Estimates, from a fitted model

# ML-estimated band gap [eV]; ML-estimated linear thermal expansion coefficient [ppm/°C]; ML-estimated total thermal conductivity [W/mK]; ML-estimated volume per atom [Å³]
K4Sc2Si4O13: 6.43 10 3.09 13.42
SbBiSSe2: 0.71 16 0.67 26.5
CdIn2PbO5: 2.61 11 2.43 13.91
ErSc3O6: 5.69 9 6.3 12.25
Mn(NOS)2: 2.72 15 3.03 16.04
TlNb0.01Ta0.99S3: 0.76 14 0.90 23.1
LiInBr4O12: 4.89 35 1.34 15.01
Ca3(AsO4)2: 5.40 13 2.96 12.64